Rough figures, taken from calculations and perturbed at random.

Method: approximate HSE06+SOC; property: hole barrier from the first layer into the second; structure: the Sn<sub>0.0625</sub>Si<sub>0.9375</sub>/Ge<sub>0.28125</sub>Si<sub>0.71875</sub> interface, pseudomorphic on Si<sub>0.71875</sub>Ge<sub>0.28125</sub>(001); value: -0.04 eV.
For In on the Ga site next to Be on the Ga site in GaAs, the binding energy (positive if they attract) (between neutral defects) at the approximate DFT-HSE06 level of theory is 0.57 eV.
Modelling an interstitial H atom next to Ga on the Hf site in HfZrO<sub>4</sub> (Pc, #7, long-range-ordered alloy) with approximate DFT-HSE06, one finds that the transition level above valence band (0/-2) is about 4.49 eV.
In the case of La on the Zr site next to C on the O site in HfZrO<sub>4</sub> (Pc, #7, long-range-ordered alloy) (remark: the host may rearrange around C_O–La_Zr(+5); C_O–La_Zr(+5) may not be converged), the metastable transition level below conduction band (+5/+4) from approximate DFT-HSE06 is about 1.6 eV.
The approximate HSE06+SOC result for the hole barrier from the first layer into the second of the In<sub>0.1875</sub>Ga<sub>0.8125</sub>As<sub>0.625</sub>P<sub>0.125</sub>Sb<sub>0.25</sub>/MgSe interface, pseudomorphic on InP(110) is 2.39 eV.
Turning to interstitial O next to interstitial O in hexagonal La2O3 (P-3m1), the approximate DFT-HSE06 metastable transition level above valence band (-3/-4) amounts to 1.5 eV.
For reference, the approximate DFT-HSE06 shift of the band offsets (In0.25Ga0.75As less GaAs) for N in place of As at the interface of In0.25Ga0.75As on GaAs(001) (1.56×10¹⁴ per cm²) is about 0.0 eV.
Note on Be on the Al site next to Be on the Al site in AlN: metastable transition level below conduction band (0/-1) with approximate DFT-HSE06 is 4.40 eV.
Here the transition level above valence band (+1/0) for Zn on the Al site next to Zn on the Al site in AlN is given by approximate PBE0 as 0.54 eV.
The binding energy (positive if they attract) (C_Si(+1) + Mg_Si(+1) → C_Si–Mg_Si(+2)) that approximate DFT-HSE06 assigns to Mg on the Si site next to C on the Si site in alpha-quartz SiO<sub>2</sub> (remark: C_Si–Mg_Si(+2) can rearrange into a lower defect; the host may rearrange around C_Si–Mg_Si(+2); C_Si–Mg_Si can rearrange into a lower defect; the host may rearrange around Mg_Si(+1); a lower state of Mg_Si(+1) may be missing) is about 1.37 eV.
System: monolayer MoSTe stacked on monolayer MoSeTe (remark: this method failed a lab check: barrier for holes); functional: approximate r2SCAN+rVV10 with HSE06 band edges; hole barrier from the lower sheet into the upper: -0.3 eV.
[approximate PBE0] The transition level above valence band (+3/+2) for the O vacancy next to W on the Hf site in m-HfO<sub>2</sub> is about 4.23 eV.
